{"compound": "HfZrInC (hafnium zirconium indium carbide)", "space_group": "#187", "method": "ML-r2SCAN", "estimated band gap [eV]": 0.00}
{"compound": "intermetallic ZrTa₄Nb", "space_group": "#164", "method": "ML-PBEsol", "resistivity at 300 K [μΩ cm]": 39.6}
{"compound": "Te₀.₃₇Sb₀.₂₄Se₀.₁₅Ge₀.₁₄Si₀.₁ glass", "method": "an ML model of a learned potential", "density [g/cm³]": 5.09}
{"compound": "Rb₂Pt₂Ge (rubidium platinum germanide)", "space_group": "#139", "method": "ML-r2SCAN", "bulk modulus [GPa]": 32.2}
{"compound": "Zr₃GaCo₇Ge₄ (zirconium gallium cobalt germanide)", "space_group": "#160", "method": "ML-r2SCAN", "plasma frequency [eV]": 2.09}
{"compound": "ordered Zn₀.₅Cd₀.₅In₂S₄", "space_group": "#5", "method": "ML-r2SCAN", "shear modulus [GPa]": 18.9}
{"compound": "CuAu (101)/BaCu₂S₂ (100) Schottky contact", "method": "ML-r2SCAN+rVV10 with HSE06 band edges", "remark": "this method failed a lab check", "electron barrier [eV]": 1.34}
{"compound": "Al₄BiAs₃ (aluminum bismuth arsenide)", "space_group": "#121", "system": "N in an interstitial position", "method": "an ML model of the study of a defect (r2SCAN, against HSE06's band edges)", "remark": "further charges may be stable", "defect's formation energy in mid-gap, under the growth that favours it [eV]": 3.64}
{"compound": "Zr", "space_group": "#194", "system": "dilute Bi dopant", "method": "ML-r2SCAN", "heat of solution from its element [eV]": -0.94}
{"compound": "CoAl₂P (cobalt aluminum phosphide)", "space_group": "#33", "method": "ML-r2SCAN", "formation energy [eV/atom]": -0.41}
{"compound": "Pd5AgAl2", "space_group": "I4/mmm", "method": "ML-r2SCAN", "formation energy [eV/atom]": -0.62}
{"compound": "Cu2ZnSiSe4", "space_group": "Pmn21", "system": "S on Se's site", "method": "ML-r2SCAN with HSE06 band edges", "remark": "further charges may be stable", "transition level above valence band (0/-1) [eV]": 1.77}
{"compound": "Nb₄O₅ (201) on a SrMg₂As₂ (0001) substrate", "method": "ML-r2SCAN+rVV10", "remark": "this method failed a lab check", "work of separation [J/m²]": 1.35}
{"compound": "Cmc21 Al4CO4(110) on Fm-3m Rb2SnCl6(111)", "method": "ML-r2SCAN+rVV10 with HSE06 band edges", "valence offset (film less substrate) [eV]": 1.56}
{"compound": "Au", "system": "dilute Mn dopant", "method": "ML-r2SCAN", "heat of solution from its element [eV]": -0.88}
{"compound": "ZnTe (110)/Ba₂HfS₄ (001) heterojunction", "method": "ML-r2SCAN+rVV10 with HSE06 band edges", "valence offset (film less substrate) [eV]": 0.90}